# Output of a DFT surrogate for possibly hypothetical materials (not simulated directly)

Na3ScAl2S6 (space group #12) / ML-DFT-r2SCAN / G 40 GPa
film of Mo5Si3(110) [I4/mcm] on BaTiO3(100) [Amm2], fit 4 / ML-r2SCAN+rVV10 (remark: this method failed a lab check) / ideal work of separation (W_sep) 2.1 J/m^2
Co12As5 (space group #155), (01-12)-oriented surface / ML-r2SCAN+rVV10 / surface formation energy 1.7 J/m^2
RhTaTe4 bilayer / ML-r2SCAN+rVV10 (remark: this method failed a lab check) / work of adhesion (W_ad) 0.36 J/m^2